ML estimates for materials that may not exist (not simulated directly)

With ML-r²SCAN+rVV10, we obtain for a (100) slab of orthorhombic Mn3AcTe3 (space group C222_1) an IP of 4.5 eV. With ML-HSE06+SOC, we obtain for the InAs/MgSe heterojunction on a (001) AlSb substrate (remark: this method failed a lab check) a valence-band edge of InAs above that of MgSe of 1.6 eV.